Machine-learning estimates, not calculations

1. Ti<sub>4</sub>O<sub>5</sub>(001)/Nb<sub>4</sub>N<sub>5</sub>(100): estimated r²SCAN+rVV10 work per unit area to separate the interface into two free surfaces 2.36 J/m^2
2. bcc W(110)/Sc<sub>3</sub>InN(100): estimated r²SCAN+rVV10 work per unit area to separate the interface into two free surfaces 3.58 J/m^2